Properties predicted by machine learning for real and hypothetical materials (not calculations)

Q: What does ML-r²SCAN give for a neutral vacancy on the C sublattice in Zr₂C (space group P3̄m1, no. 164) (at the C-rich extreme)?
A: The E_form is 2.6 eV.

Q: What does ML-r²SCAN give for a EuRh₂Ca₂(101̄1) slab (space group P3̄1m, no. 162)?
A: The workfunction is 2.6 eV.

Task: estimate the ML-r²SCAN result for Ca₂CoRh₃ (space group R3̄m, no. 166).
Answer: G 45 GPa

Task: estimate the ML-r²SCAN result for amorphous GaZnSnOx (Ga:Zn:Sn = 47:47:6) (remark: a learned potential made the glass).
Answer: static dielectric constant 12